{"formula": "BiY₃Li₄F₁₆", "sg": "P4̄, #81", "xc": "ML-DFT (r2SCAN)", "effective mass (holes) [m_0]": 8.0}
{"formula": "NbOF₃", "sg": "Cmcm, #63", "xc": "ML-r²SCAN+rVV10", "effective mass (holes) [m_0]": 1.81}
{"formula": "C₁₅H₁₂ClNO₂S", "sg": "P1̄, #2", "xc": "ML-r²SCAN+rVV10", "effective mass (holes) [m_0]": 9.8}
{"formula": "K2NaAlO3", "sg": "P-1", "xc": "ML-DFT (r2SCAN)", "effective mass (holes) [m_0]": 12.1}
{"formula": "Au₂CuCsSe₂", "sg": "C2/m, #12", "xc": "ML-r²SCAN+rVV10", "effective mass (holes) [m_0]": 0.52}
{"formula": "RaThP₂O₈", "sg": "C2, #5", "xc": "ML-DFT (r2SCAN)", "effective mass (holes) [m_0]": 4.5}
{"formula": "C₁₂H₁₀FN₃O", "sg": "P2₁, #4", "xc": "ML-r²SCAN+rVV10", "effective mass (holes) [m_0]": 8.8}
{"formula": "TaO₅P", "sg": "Imm2, #44", "xc": "ML-DFT (r2SCAN)", "effective mass (holes) [m_0]": 2.53}
{"formula": "PdPSnO₆", "sg": "P4₂nm, #102", "xc": "ML-DFT (r2SCAN)", "effective mass (holes) [m_0]": 3.6}
{"formula": "rhombohedral GaF₃", "xc": "ML-r²SCAN, averaged at 300 K, over all directions", "average hole effective mass [m_0]": 7.0}
{"formula": "Tl₂Ge₂Te₃Se₂S₂", "sg": "P1̄, #2", "xc": "ML-r²SCAN+rVV10", "effective mass (holes) [m_0]": 0.88}
{"formula": "Al8O7Cl8", "sg": "P-1", "xc": "ML-r²SCAN+rVV10", "effective mass (holes) [m_0]": 4.5}
{"formula": "HfGd₂O₅", "sg": "Cmcm, #63", "xc": "ML-DFT (r2SCAN)", "effective mass (holes) [m_0]": 2.22}
{"formula": "C₁₂H₁₆CaCl₂N₄O₄", "sg": "C2/c, #15", "xc": "ML-r²SCAN+rVV10", "effective mass (holes) [m_0]": 7.9}
{"formula": "BiNaTe₂", "sg": "R3̄m, #166", "xc": "ML-r²SCAN+rVV10", "effective mass (holes) [m_0]": 0.86}
{"formula": "Mg₆LuKS₈", "sg": "R3̄m, #166", "xc": "ML-DFT (r2SCAN)", "effective mass (holes) [m_0]": 1.29}
{"formula": "Cs₂PdC₂O₄F₂", "sg": "P1̄, #2", "xc": "ML-DFT (r2SCAN)", "effective mass (holes) [m_0]": 8.0}
{"formula": "C22H14Cl2N2", "sg": "P3", "xc": "ML-r²SCAN+rVV10", "effective mass (holes) [m_0]": 5.9}
{"formula": "Na2SiTeO2", "sg": "P-1", "xc": "ML-r²SCAN+rVV10", "effective mass (holes) [m_0]": 1.48}
{"formula": "Zr₂HfN₄", "sg": "Pnma, #62", "xc": "ML-HSE06 + spin-orbit coupling", "effective mass (holes) [m_0]": 0.79}
{"formula": "Au₅BiS₄", "sg": "P1̄, #2", "xc": "ML-DFT (r2SCAN)", "effective mass (holes) [m_0]": 0.72}
{"formula": "Ba₃NaPS₃Br₄", "sg": "P6₃, #173", "xc": "ML-r²SCAN+rVV10", "effective mass (holes) [m_0]": 6.4}
{"formula": "Cs₄Mn₃O₁₀Al", "sg": "Pm, #6", "xc": "ML-r²SCAN+U", "effective mass (holes) [m_0]": 17.0}
{"formula": "C₁₃H₁₁ClTcN₃", "sg": "Cmc2₁, #36", "xc": "ML-r²SCAN+rVV10", "effective mass (holes) [m_0]": 14.7}